Q: What does ML-r2SCAN with HSE06 band edges give for Co on the In site (Co(In)) in InAlP2 (space group I-42d, tetragonal) (in the growth that favours it most) (remark: further charges may be stable)?
A: The formation energy (EF = Eg/2) is 1.61 eV.

Task: estimate the ML-r2SCAN+rVV10 with HSE06 band edges result for a Zr-on-S antisite defect (Zr(S)) in ZrP2S8 (space group P-4n2, tetragonal) (in the growth that favours it most) (remark: further charges may be stable).
Answer: formation energy (EF = Eg/2) 3.75 eV

Q: What does ML-r2SCAN with HSE06 band edges give for interstitial H (H(i)) in magnesium metagermanate (MgGeO3) (space group R-3, rhombohedral) (in the growth that favours it most) (remark: further charges may be stable)?
A: The formation energy (EF = Eg/2) is 0.84 eV.

Q: What does ML-r2SCAN+rVV10 with HSE06 band edges give for Li on the Zn site (Li(Zn)) in Cd2ZnTe2Se (space group Cmc2_1, orthorhombic) (in the growth that favours it most) (remark: further charges may be stable)?
A: The formation energy (EF = Eg/2) is 0.09 eV.

Task: estimate the ML-r2SCAN+rVV10 with HSE06 band edges result for Mg on Cd's site in MgCd3Se4 (space group Amm2) (in the growth that favours it most) (remark: further charges may be stable).
Answer: formation energy (EF = Eg/2) 0.00 eV

Q: What does ML-r2SCAN with HSE06 band edges give for F on the O site (F(O)) in Rb6Si2O7 (space group P2_1/c, monoclinic) (in the growth that favours it most) (remark: further charges may be stable)?
A: The formation energy (EF = Eg/2) is 0.30 eV.

Task: estimate the ML-r2SCAN with HSE06 band edges result for Mg on the Al site (Mg(Al)) in C2A (Ca2Al2O5) (space group C2/m, monoclinic) (in the growth that favours it most) (remark: further charges may be stable).
Answer: formation energy (EF = Eg/2) -0.32 eV

Q: What does ML-r2SCAN with HSE06 band edges give for Sb on Ge's site in Ag8GeS6 (space group Pna21) (in the growth that favours it most) (remark: further charges may be stable)?
A: The formation energy (EF = Eg/2) is 0.48 eV.

Task: estimate the ML-r2SCAN with HSE06 band edges result for Pb on the Bi site (Pb(Bi)) in AgBi2InS5 (space group Cmc2_1, orthorhombic) (in the growth that favours it most) (remark: further charges may be stable).
Answer: formation energy (EF = Eg/2) -0.04 eV

Task: estimate the ML model of the study of a defect (r2SCAN+rVV10, against HSE06's band edges) result for interstitial Ag in ZnTe (space group P6422) (remark: further charges may be stable).
Answer: energy of formation of the defect with the Fermi energy at the gap centre, in the growth limit that favours it 1.01 eV

Task: estimate the ML model of the study of a defect (r2SCAN, against HSE06's band edges) result for interstitial Ni (Ni(i)) in C16H28N2O5 (space group P1, triclinic) (remark: further charges may be stable).
Answer: energy of formation of the defect with the Fermi energy at the gap centre, in the growth limit that favours it 3.02 eV

Task: estimate the ML-r2SCAN+rVV10 with HSE06 band edges result for Li on the Sr site (Li(Sr)) in gamma-Sr2GeSe4 (in the growth that favours it most) (remark: further charges may be stable).
Answer: formation energy (EF = Eg/2) 0.28 eV

Task: estimate the ML-r2SCAN with HSE06 band edges result for Zr on the I site (Zr(I)) in delta-cadmium(II) iodate (in the growth that favours it most) (remark: further charges may be stable).
Answer: formation energy (EF = Eg/2) 2.17 eV

Q: What does ML-r2SCAN with HSE06 band edges give for a Pb-on-Zr antisite defect (Pb(Zr)) in orthorhombic perovskite lead(II) zirconate (space group Pbam, orthorhombic) (in the growth that favours it most) (remark: further charges may be stable)?
A: The formation energy (EF = Eg/2) is 0.77 eV.

Task: estimate the ML model of the study of a defect (r2SCAN, against HSE06's band edges, with one trapped carrier's self-interaction removed) result for Zr on the La site (Zr(La)) in lanthanum orthotellurate (La2TeO6) (space group P2_12_12_1, orthorhombic) (remark: further charges may be stable).
Answer: energy of formation of the defect with the Fermi energy at the gap centre, in the growth limit that favours it 0.96 eV

Q: What does ML-r2SCAN with HSE06 band edges give for Se on the N site (Se(N)) in C10H8N2O2S (space group P-1, triclinic) (in the growth that favours it most) (remark: further charges may be stable)?
A: The formation energy (EF = Eg/2) is 1.64 eV.

Task: estimate the ML-r2SCAN+rVV10 with HSE06 band edges result for a Si vacancy defect (Vac(Si)) in SiAs2S5 (space group P-1, triclinic) (in the growth that favours it most) (remark: further charges may be stable).
Answer: formation energy (EF = Eg/2) 1.43 eV

Q: What does ML-r2SCAN with HSE06 band edges give for C on the P site (C(P)) in Ga2AsP (space group R3m, rhombohedral) (in the growth that favours it most) (remark: further charges may be stable)?
A: The formation energy (EF = Eg/2) is 1.16 eV.

Task: estimate the ML-r2SCAN with HSE06 band edges result for C on the O site (C(O)) in Al7GaB8As8O36 (space group Pbam, orthorhombic) (in the growth that favours it most) (remark: further charges may be stable).
Answer: formation energy (EF = Eg/2) 5.59 eV

Q: What does ML-r2SCAN+rVV10 with HSE06 band edges give for a Cu vacancy defect (Vac(Cu)) in CuP2S (space group Pbca, orthorhombic) (in the growth that favours it most) (remark: further charges may be stable)?
A: The formation energy (EF = Eg/2) is 0.30 eV.

Q: What does an ML model of the study of a defect (r2SCAN, against HSE06's band edges) give for interstitial H (H(i)) in Tl2CaTe2 (space group R-3m, rhombohedral) (remark: further charges may be stable)?
A: The energy of formation of the defect with the Fermi energy at the gap centre, in the growth limit that favours it is 1.24 eV.

Task: estimate the ML-r2SCAN with HSE06 band edges result for a Ca vacancy defect (Vac(Ca)) in Li2CaO2 (space group P4/n, tetragonal) (in the growth that favours it most) (remark: further charges may be stable).
Answer: formation energy (EF = Eg/2) -0.29 eV

Q: What does an ML model of the study of a defect (r2SCAN+rVV10, against HSE06's band edges) give for Sn on the Cd site (Sn(Cd)) in CdZnSi2As4 (space group P2_1, monoclinic) (remark: further charges may be stable)?
A: The energy of formation of the defect with the Fermi energy at the gap centre, in the growth limit that favours it is 1.23 eV.

Task: estimate the ML-r2SCAN with HSE06 band edges result for a S vacancy defect (Vac(S)) in Cd2SeS (space group R3m, rhombohedral) (in the growth that favours it most) (remark: further charges may be stable).
Answer: formation energy (EF = Eg/2) 1.21 eV

Task: estimate the ML model of the study of a defect (r2SCAN, against HSE06's band edges, with one trapped carrier's self-interaction removed) result for B on the S site (B(S)) in beryllium monosulfide (BeS) (space group F-43m, cubic) (remark: further charges may be stable).
Answer: energy of formation of the defect with the Fermi energy at the gap centre, in the growth limit that favours it 3.12 eV

Task: estimate the ML-r2SCAN with HSE06 band edges result for Cl on O's site in MgSiO3 (space group R-3) (in the growth that favours it most) (remark: further charges may be stable).
Answer: formation energy (EF = Eg/2) 3.33 eV

Task: estimate the ML-r2SCAN+rVV10 with HSE06 band edges result for Ni on W's site in WMoSe4 (space group Cmm2) (in the growth that favours it most) (remark: further charges may be stable).
Answer: formation energy (EF = Eg/2) 2.24 eV

Q: What does an ML model of the study of a defect (r2SCAN, against HSE06's band edges) give for Eu on the Mg site (Eu(Mg)) in CuMgZnAlSe4 (space group I-4, tetragonal) (remark: further charges may be stable)?
A: The energy of formation of the defect with the Fermi energy at the gap centre, in the growth limit that favours it is 1.21 eV.

Q: What does ML-r2SCAN with HSE06 band edges give for an O vacancy defect (Vac(O)) in Sr2KBiO4 (space group P-3m1, trigonal) (in the growth that favours it most) (remark: further charges may be stable)?
A: The formation energy (EF = Eg/2) is 1.34 eV.

Q: What does ML-r2SCAN with HSE06 band edges give for N on O's site in BaGeO3 (space group P212121) (in the growth that favours it most) (remark: further charges may be stable)?
A: The formation energy (EF = Eg/2) is 2.52 eV.

Q: What does an ML model of the study of a defect (r2SCAN, against HSE06's band edges) give for Si on the vanadium site (Si(V)) in CuVO3 (space group R-3, rhombohedral) (remark: further charges may be stable)?
A: The energy of formation of the defect with the Fermi energy at the gap centre, in the growth limit that favours it is 1.58 eV.

Task: estimate the ML-r2SCAN with HSE06 band edges result for a Bi-on-Er antisite defect (Bi(Er)) in BiErCs2Se4 (space group Cmm2, orthorhombic) (in the growth that favours it most) (remark: further charges may be stable).
Answer: formation energy (EF = Eg/2) -0.04 eV